Surrogate-model predictions

Q: What does estimated HSE06 give for vanadium interstitial migration in SiO2 (silicon dioxide) in #154 (α-quartz, +3 charge state)?
A: The migration barrier is 0.57 eV.

Q: What does ML-predicted HSE06 give for zirconium in place of one yttrium atom beside lutetium at an yttrium site in cubic Y2O3 (remark: shallow levels aren't counted)?
A: The 0/-1 level, VBM-referenced is 5.33 eV.

Q: What does ML-estimated r2SCAN give for Sn on C moving with a neighbouring V_C, q = -2 in SiC (4H)?
A: The kinetic barrier to long-range diffusion is 5.13 eV.

Task: estimate the estimated HSE06 result for B on the Al sublattice directly beside one Mn atom in an interstitial position in θ-Al2O3.
Answer: binding energy associated with B_Al(0) + Mn_i(-1) → B_Al–Mn_i(-1) 0.98 eV

Task: estimate the ML-predicted HSE06 result for Hf on Ga's site next to Nb on Ga's site in beta-Ga2O3.
Answer: binding energy (positive if they attract) (Hf_Ga(+1) + Nb_Ga(+2) → Hf_Ga–Nb_Ga(+3)) -0.61 eV

Task: estimate the estimated HSE06 result for interstitial lithium beside manganese substituting for gallium in zinc-blende GaAs.
Answer: binding energy associated with Mn_Ga(0) + Li_i(+1) → Mn_Ga–Li_i(+1) 0.18 eV

Q: What does ML-predicted r2SCAN give for F migration by the vacancy mechanism in Ir in Fm-3m (fcc, on Ir's site, paired with a vacancy of Ir)?
A: The rate-limiting migration barrier is 1.52 eV.

Q: What does surrogate HSE06 give for a nearest-neighbor pair of an extra, interstitial Mn atom and substitutional Nb on the Zn sublattice in zinc-blende ZnSe in F-43m?
A: The neutral-state association energy is 0.9 eV.

Task: estimate the ML-estimated HSE06 result for the Ca_Sn-Co_i pair in rutile SnO2 in P42/mnm.
Answer: binding energy (positive if they attract) (Ca_Sn(0) + Co_i(+2) → Ca_Sn–Co_i(+2)) 1.99 eV

Q: What does ML-predicted HSE06 give for the Fe_i defect and a single O interstitial side by side in diamond (remark: shallow levels aren't counted)?
A: The energy of the +2/+1 transition above the valence band top is 0.69 eV.

Task: estimate the ML-HSE06 result for N at an interstitial site in the first coordination shell of the Be_La substitutional defect in hexagonal La2O3.
Answer: binding energy (positive if they attract) (Be_La(+1) + N_i(+3) → Be_La–N_i(+4)) 2.37 eV

Task: estimate the ML-estimated r2SCAN result for Ge_Si bound to a nearest-neighbour Si vacancy in NiSi in Pnma (orthorhombic).
Answer: migration barrier 1.63 eV

Q: What does ML-r2SCAN give for Y migration by the interstitial mechanism in BAs in F-43m (zinc-blende, charge +3)?
A: The migration barrier is 2.37 eV.

Q: What does estimated HSE06 give for Cu on Al's site next to Hf on Al's site in rhombohedral LaAlO3 (remark: shallow levels aren't counted)?
A: The transition level above valence band (0/-1) is 2.72 eV.

Task: estimate the estimated HSE06 result for a Cr_i interstitial beside a Pd_Si substitution in silicon.
Answer: binding energy evaluated at the valence band's top 0.45 eV

Q: What does ML-estimated HSE06 give for the Fe_Ga-Na_In complex in CuAu-type InGaAs2 (an ordered alloy)?
A: The neutral-state association energy is 0.32 eV.

Q: What does ML-predicted HSE06 give for interstitial Cu beside Zn on the Mg site in MgO in Fm-3m?
A: The energy released by the reaction Zn_Mg(0) + Cu_i(+1) → Zn_Mg–Cu_i(+1) is 0.39 eV.

Task: estimate the ML-HSE06 result for Fe at an Al site next to an Y_Al substitution in wurtzite AlN.
Answer: binding energy for E_F pinned at mid-gap 0.09 eV

Task: estimate the ML-predicted HSE06 result for substitutional Cl on the O sublattice beside a Ba atom occupying an In site in bixbyite In2O3 (remark: shallow levels aren't counted).
Answer: +2/+1 ionization level above the VBM 0.29 eV

Task: estimate the ML-predicted HSE06 result for Al on Ge's site next to Ti on Ge's site in germanium.
Answer: energy lowering upon pairing, Al_Ge(-1) + Ti_Ge(0) → Al_Ge–Ti_Ge(-1) -0.1 eV

Q: What does ML-predicted HSE06 give for the interstitial Ti atom with charge +4 in rhombohedral YOF?
A: The kinetic barrier to long-range diffusion is 2.16 eV.

Task: estimate the estimated r2SCAN result for vacancy-mediated H diffusion in NiSi2 in Fm-3m (fluorite-type, on Si's site, paired with a vacancy of Si).
Answer: migration barrier 1.29 eV

Q: What does surrogate hybrid DFT (HSE06) give for a defect pair of Be incorporated on the Ga sublattice and a vanadium interstitial in gallium antimonide (GaSb)?
A: The pairing energy for neutral defects (> 0 is attractive) is 1.07 eV.

Task: estimate the ML-estimated HSE06 result for the P-on-W substitution directly beside In occupying one W site in 2H-WS2 (remark: shallow levels aren't counted).
Answer: transition level for -1/-2 relative to the VBM 0.54 eV

Q: What does ML-HSE06 give for C on N's site next to Fe on Si's site in Si2N2O in Cmc21 (remark: shallow levels aren't counted)?
A: The ε(+1/0) above the valence band maximum is 0.39 eV.

Q: What does estimated HSE06 give for substitutional Be on the Ti sublattice next to a V_Ti vacancy in anatase (TiO2) (remark: shallow levels aren't counted)?
A: The ε(0/-2) above the valence band maximum is 1.45 eV.

Q: What does ML-predicted r2SCAN give for the -1 state of substitutional La on the Be sublattice diffusing with a Be vacancy in wurtzite BeO?
A: The migration barrier is 2.65 eV.

Q: What does estimated HSE06 give for a Nb_Zn substitution beside Ge substituting for Zn in wurtzite ZnO?
A: The fixed-charge binding energy for Ge_Zn(+1) + Nb_Zn(+1) → Ge_Zn–Nb_Zn(+2) is -0.16 eV.

Task: estimate the surrogate HSE06 result for an extra, interstitial chromium atom next to an extra, interstitial nitrogen atom in rutile GeO2.
Answer: stabilization energy of the pair in Cr_i(+1) + N_i(-1) → Cr_i–N_i(0) 1.76 eV

Task: estimate the surrogate r2SCAN result for Co interstitial in the +1 charge state in GaP in F-43m (zinc-blende).
Answer: hopping barrier for long-range diffusion 0.69 eV

Task: estimate the surrogate r2SCAN result for Be hopping via vacancies in BN in F-43m (zinc-blende, on B's site, paired with a vacancy of B, charge -4).
Answer: migration barrier 2.91 eV

Q: What does ML-estimated HSE06 give for the nearest-neighbour pair of Mn substituting for Sc and Cr at an interstitial site in cubic Sc2O3 in Ia-3 (remark: shallow levels aren't counted)?
A: The depth of the +1/0 level below the CBM is 2.48 eV.